Values estimated by a neural network for real and hypothetical materials.

intermetallic Be<sub>3</sub>InGa<sub>2</sub> (P6/mmm); ML-r2SCAN; elastic stiffness C12: 50 GPa
barium zinc gallium phosphide BaZn<sub>2</sub>GaP (I4mm); ML-r2SCAN; elastic stiffness C12: 28 GPa
ordered CdS<sub>0.875</sub>Se<sub>0.125</sub> (F-43m); ML-r2SCAN+rVV10 and r2SCAN; elastic stiffness C12: 56 GPa
intermetallic ZnCa<sub>2</sub>Pd<sub>2</sub>Pt<sub>7</sub> (R-3m); ML-r2SCAN; elastic stiffness C12: 123 GPa